Surrogate-model predictions

molybdenum phosphide (101̄0) on monoclinic molybdenum dioxide (100); ML-r2SCAN+rVV10; work of separation 1.39 J/m²